Q: What does ML-r2SCAN meta-GGA give for AlN(000-1) covered by V4As3?
A: The interface energy is 2.33 J/m².

Task: estimate the ML-r2SCAN meta-GGA result for CdSe(000-1) covered by Nb6C5.
Answer: interface energy 0.58 J/m²

Task: estimate the ML-r2SCAN meta-GGA result for ZnO(0001) covered by PtSb.
Answer: interface energy 1.12 J/m²

Q: What does ML-r2SCAN meta-GGA give for Yb3Si5 on CdSe(0001)?
A: The interface energy is -0.67 J/m².

Q: What does ML-r2SCAN meta-GGA give for InP(001) covered by RhGe?
A: The interface energy is 0.82 J/m².

Q: What does ML-r2SCAN meta-GGA give for ZnO(000-1) covered by LaPt5?
A: The interface energy is 0.35 J/m².

Task: estimate the ML-r2SCAN meta-GGA result for ZnSe(001) covered by Ag.
Answer: interface energy 0.79 J/m²

Task: estimate the ML-r2SCAN meta-GGA result for Cd2SeTe(110) covered by Sb.
Answer: interface energy 0.52 J/m²

Task: estimate the ML-r2SCAN meta-GGA result for GaN(0001) covered by Ca.
Answer: interface energy -0.08 J/m²

Q: What does ML-r2SCAN meta-GGA give for 6H-SiC(0001) covered by Pd2As?
A: The interface energy is 1.04 J/m².

Q: What does ML-r2SCAN meta-GGA give for AlSb(001) covered by YIr2?
A: The interface energy is 0.48 J/m².

Q: What does ML-r2SCAN meta-GGA give for O-terminated diamond(110) covered by CuSe2?
A: The interface energy is 2.24 J/m².

Task: estimate the ML-r2SCAN meta-GGA result for AlGaAs2(110) covered by PdSn.
Answer: interface energy 0.86 J/m²

Task: estimate the ML-r2SCAN meta-GGA result for Tm on AlAs(001).
Answer: interface energy -2.11 J/m²

Task: estimate the ML-r2SCAN meta-GGA result for InAs(001) covered by Ru.
Answer: interface energy 1.19 J/m²

Q: What does ML-r2SCAN meta-GGA give for ZnTe(110) covered by LaZn?
A: The interface energy is -1.38 J/m².

Q: What does ML-r2SCAN meta-GGA give for Au3In on CdSe(0001)?
A: The interface energy is 0.28 J/m².

Task: estimate the ML-r2SCAN meta-GGA result for AuSb2 on 6H-SiC(000-1).
Answer: interface energy 1.66 J/m²

Task: estimate the ML-r2SCAN meta-GGA result for ZnO(0001) covered by Pd3Pb.
Answer: interface energy 1.06 J/m²

Q: What does ML-r2SCAN meta-GGA give for NiGa on c-BN(001)?
A: The interface energy is 4.42 J/m².

Q: What does ML-r2SCAN meta-GGA give for TaIr3 on 3C-SiC(001)?
A: The interface energy is 1.98 J/m².

Task: estimate the ML-r2SCAN meta-GGA result for Hf5Si3 on Si(001), with segregated Y.
Answer: interface energy 0.61 J/m²

Task: estimate the ML-r2SCAN meta-GGA result for ScB12 on GaP(001).
Answer: interface energy 1.37 J/m²

Task: estimate the ML-r2SCAN meta-GGA result for PdIn on Ga2AsP(110).
Answer: interface energy 0.86 J/m²